| Crystal | Symmetry | System | Method | Surface energy [J/m2] |
|---|---|---|---|---|
| Ca6HfS8 | Fm-3m | (100) surface | ML-r2SCAN | 0.50 |
| Y5Sn13 | Immm | (011) surface | ML-r2SCAN | 0.73 |
| KRh₂O₄ | Pmmn | (010) facet | ML-r2SCAN | 0.39 |
| CsZr₄BSe₆Br₈ | C2 | (111̄) facet | ML-r2SCAN | 0.09 |
| BaCaCu₄ | Imm2 | (013) facet | ML-r2SCAN | 0.66 |
| Zr₂C (dizirconium carbide) | Fd3̄m | (111) facet | ML-r2SCAN | 2.20 |
| MgInAlS4 | I-4 | (210) surface | ML-r2SCAN | 0.66 |
| MnGe₁₂As₆ | R3̄ | (112̄3) facet | ML-r2SCAN | 0.55 |
| CsTi₇Bi₃ | Pm | (012) facet | ML-r2SCAN+rVV10 | 0.75 |
| ZnTi₃O₇ | P2₁/m | (001) facet | ML-r2SCAN | 0.81 |
| BaThC₂ | R3̄m | (101̄4) facet | ML-r2SCAN | 0.49 |
| In₃VO₆ | R3̄ | (0001) facet | ML-r2SCAN | 0.98 |
| LuScAu₂As₂ | P4̄m2 | (101) facet | ML-r2SCAN | 0.89 |
| SrSc18Si6Rh3C8 | P4/mmm | (101) surface | ML-r2SCAN | 1.47 |
| SrRh6Ge4 | P-6m2 | (10-11) surface | ML-r2SCAN | 1.67 |
| CaMoO₄ (calcium molybdenum oxide) | I4₁/a | (114) facet | ML-r2SCAN | 0.64 |